## In0.15As0.21Te0.19Se0.45 glass
ML-r²SCAN+rVV10 results
remark: a learned potential made the glass
energy of formation ΔEf: -0.18 eV/atom

## Hf0.64Sn0.24Ga0.12O1.94 glass
ML-r²SCAN+rVV10 results
remark: a learned potential made the glass
energy of formation ΔEf: -3.04 eV/atom

## non-crystalline Nb0.62Mg0.22B0.16
ML-r²SCAN results
remark: a learned potential made the glass
energy of formation ΔEf: 0.09 eV/atom

## Bi0.07Se0.32S0.61 glass
ML-r²SCAN+rVV10 results
remark: a learned potential made the glass
energy of formation ΔEf: 0.08 eV/atom

## Si0.61Nb0.24Al0.15O2.045 glass
ML-r²SCAN+rVV10 results
remark: a learned potential made the glass
energy of formation ΔEf: -2.94 eV/atom

## non-crystalline Ti0.66Co0.17B0.17
ML-r²SCAN results
remark: a learned potential made the glass
energy of formation ΔEf: -0.19 eV/atom

## La0.65Al0.24Mg0.11O1.445 glass
ML-r²SCAN+rVV10 results
remark: a learned potential made the glass
energy of formation ΔEf: -3.51 eV/atom

## Si0.07As0.15Te0.47Se0.31 glass
ML-r²SCAN+rVV10 results
remark: a learned potential made the glass
energy of formation ΔEf: 0.00 eV/atom

## Ge0.75Al0.15Ba0.1O1.825 glass
ML-r²SCAN+rVV10 results
remark: a learned potential made the glass
energy of formation ΔEf: -2.06 eV/atom

## non-crystalline Fe0.84Co0.07B0.02P0.07
ML-r²SCAN results
remark: a learned potential made the glass
energy of formation ΔEf: 0.03 eV/atom

## amorphous Sn49Hf25Si20W6 oxide
ML-r²SCAN+rVV10 results
remark: a learned potential made the glass
energy of formation ΔEf: -2.46 eV/atom

## Si0.7Ge0.24Ba0.06O1.94 glass
ML-r²SCAN+rVV10 results
remark: a learned potential made the glass
energy of formation ΔEf: -2.69 eV/atom

## Cd0.18As0.24Te0.35S0.23 glass
ML-r²SCAN+rVV10 results
remark: a learned potential made the glass
energy of formation ΔEf: -0.13 eV/atom

## Lu0.48Zr0.27Hf0.25O1.76 glass
ML-r²SCAN+rVV10 results
remark: a learned potential made the glass
energy of formation ΔEf: -3.74 eV/atom

## Ge0.03Te0.97 glass
ML-r²SCAN+rVV10 results
remark: a learned potential made the glass
energy of formation ΔEf: 0.12 eV/atom

## non-crystalline Co0.65W0.15Al0.11Zr0.09
ML-r²SCAN results
remark: a learned potential made the glass
energy of formation ΔEf: 0.05 eV/atom